These calculated values have been blurred a little, so none is exact

According to approximate HSE06, one Sc atom in place of a host Si atom next to Ge occupying one Si site in 4H-SiC (P63mc) has a charge transition level (0/-1) below the conduction band minimum of 2.04 eV.
According to approximate HSE06, Sn substituting for Ga paired with substitutional Zn on the Ga sublattice in β-Ga2O3 (C2/m) has a transition level below conduction band (+1/0) of 3.56 eV.
According to approximate HSE06, a complex of substitutional C on the N sublattice and interstitial O in β-Si3N4 has an energy of the 0/-1 transition below the conduction band bottom of 4.25 eV.
At the approximate HSE06 level, Zr at a site normally held by Al in the first coordination shell of Si at a site normally held by Al in wurtzite AlN (P63mc) shows a E_C − ε(+1/0) of 0.25 eV.